# Surrogate-model predictions (not simulated directly)

Q: What does ML-r2SCAN+rVV10 with HSE06 band edges give for Mg on In's site in CdInPSe in R3m (in the growth that favours it most) (remark: further charges may be stable)?
A: The formation energy with the Fermi level at midgap is 1.1 eV.

Q: What does ML-hybrid DFT (HSE06) give for CaZrV2O8 in I-4m2?
A: The predicted energy gap is 4.0 eV.

Task: estimate the ML-r2SCAN+rVV10 result for Sr4GeI4 in C2/m (calculated at 300 K).
Answer: isotopically pure lattice thermal conductivity 1.1 W/(m K)

Q: What does ML-r2SCAN+U give for Gd4TiGaW4O21 in C2/c?
A: The CBM effective mass is 6 m_e.

Q: What does ML-r2SCAN+rVV10 give for the neutral manganese vacancy (VMn) in MnAsS3 in C2/m (Mn-rich limit)?
A: The formation energy E_f is 3.4 eV.

Q: What does ML-r2SCAN+rVV10 with HSE06 band edges give for Au(001) on BAs(110) (zinc blende structure)?
A: The Schottky barrier Φ_n is 1.5 eV.

Task: estimate the ML-PBEsol+U result for Pu3Pa3Ni6B4O24 in P21 (remark: without LO-TO splitting).
Answer: highest Γ-point phonon frequency 1137 cm⁻¹

Task: estimate the ML-r2SCAN+rVV10 result for CaGeN2(001) (I-42d)/Si(100) (Fd-3m), fit 2 (remark: this method failed a lab check).
Answer: work of separation W_sep 2.9 J/m2

Task: estimate the ML-r2SCAN+rVV10 result for Zn5Al2Te8 in I-4m2.
Answer: B_0 44 GPa

Task: estimate the ML-DFT (r2SCAN) result for Mg2NiO3 in Cmc21.
Answer: static dielectric constant κ 7

Task: estimate the ML-r2SCAN+rVV10 with HSE06 band edges result for P63/mcm Ti5Si3(10-10) on Fd-3m ZnAl2S4(110) (remark: this method failed a lab check).
Answer: Schottky barrier Φ_n 0.8 eV

Q: What does ML-hybrid DFT (HSE06) give for a copper-on-phosphorus substitution (CuP) in CdP2 in Pna21 (remark: further charges may be stable)?
A: The (+/0) thermodynamic transition level above the valence band edge is 0.4 eV.